{"compound": "MgN4W3", "space_group": "#221", "method": "ML-r²SCAN", "plasmonic quality factor −ε1/ε2 at 633 nm": 2.4}
{"compound": "Ag2Au3Ru2", "space_group": "#65", "method": "ML-r²SCAN", "plasmonic quality factor −ε1/ε2 at 633 nm": 0.7}
{"compound": "Au5LaPtSc4Zn10", "space_group": "#139", "method": "ML-r²SCAN", "plasmonic quality factor −ε1/ε2 at 633 nm": 0.4}
{"compound": "Cu2ScSr", "space_group": "#160", "method": "ML-r²SCAN", "plasmonic quality factor −ε1/ε2 at 633 nm": 0.7}
{"compound": "CrIr2Ti3", "space_group": "#65", "method": "ML-r²SCAN", "plasmonic quality factor −ε1/ε2 at 633 nm": 0.0}
{"compound": "Ca6Mg18NiRh5Th11", "space_group": "#8", "method": "ML-r²SCAN", "plasmonic quality factor −ε1/ε2 at 633 nm": 0.5}
{"compound": "B2Mn7Sc3", "space_group": "#21", "method": "ML-r²SCAN", "plasmonic quality factor −ε1/ε2 at 633 nm": 0.0}
{"compound": "PPt8Te7", "space_group": "#160", "method": "ML-r²SCAN", "plasmonic quality factor −ε1/ε2 at 633 nm": 0.1}
{"compound": "Co3Ir2Rh3", "space_group": "#31", "method": "ML-r²SCAN", "plasmonic quality factor −ε1/ε2 at 633 nm": 0.4}
{"compound": "Pt2Zn", "space_group": "#71", "method": "ML-r²SCAN", "plasmonic quality factor −ε1/ε2 at 633 nm": 0.3}
{"compound": "Yb3Cu6Sn5", "space_group": "Immm", "method": "ML-r²SCAN", "plasmonic quality factor −ε1/ε2 at 633 nm": 0.1}
{"compound": "MgRh5Ru6", "space_group": "#71", "method": "ML-r²SCAN", "plasmonic quality factor −ε1/ε2 at 633 nm": 0.7}
{"compound": "Zr2CuSi3Ir6", "space_group": "R3", "method": "ML-r²SCAN", "plasmonic quality factor −ε1/ε2 at 633 nm": 0.0}
{"compound": "Ca3LaMg2Bi2Pd8", "space_group": "P2/m", "method": "ML-r²SCAN", "plasmonic quality factor −ε1/ε2 at 633 nm": 0.3}
{"compound": "FeNi6Ir", "space_group": "P4/mmm", "method": "ML-r²SCAN", "plasmonic quality factor −ε1/ε2 at 633 nm": 0.4}
{"compound": "HfNbNi14", "space_group": "#123", "method": "ML-r²SCAN", "plasmonic quality factor −ε1/ε2 at 633 nm": 0.2}
{"compound": "Sc2SiNi4PtRh2", "space_group": "P6/mmm", "method": "ML-r²SCAN", "plasmonic quality factor −ε1/ε2 at 633 nm": 0.1}
{"compound": "Co2Ga7Ta2Ti8", "space_group": "#7", "method": "ML-r²SCAN", "plasmonic quality factor −ε1/ε2 at 633 nm": 0.0}
{"compound": "Al2Ga3Te", "space_group": "#65", "method": "ML-r²SCAN", "plasmonic quality factor −ε1/ε2 at 633 nm": 0.9}
{"compound": "PdSr2Zn7", "space_group": "#25", "method": "ML-r²SCAN", "plasmonic quality factor −ε1/ε2 at 633 nm": 1.3}
{"compound": "Pd6PtTe2", "space_group": "#189", "method": "ML-r²SCAN", "plasmonic quality factor −ε1/ε2 at 633 nm": 0.2}
{"compound": "SrAuSn6", "space_group": "P4/mmm", "method": "ML-r²SCAN", "plasmonic quality factor −ε1/ε2 at 633 nm": 0.5}
{"compound": "Mo5NbTb", "space_group": "#17", "method": "ML-r²SCAN", "plasmonic quality factor −ε1/ε2 at 633 nm": 0.1}
{"compound": "CoInLa3", "space_group": "#221", "method": "ML-r²SCAN", "plasmonic quality factor −ε1/ε2 at 633 nm": 0.2}